1. TaSbI (P2$_1$/m): ML-HSE06 hybrid DFT predicted band gap 0.0 eV
2. Ba12Zr2Ti7In7 (R-3): ML-r2SCAN meta-GGA plasma frequency 1.1 eV
3. AlMnAcO$_5$ (P2$_1$/c): ML-r²SCAN+U formation energy -3.0 eV per atom
4. interface between TaGe$_2$ and diamond(111): ML-r2SCAN meta-GGA interface energy 3.5 J/m²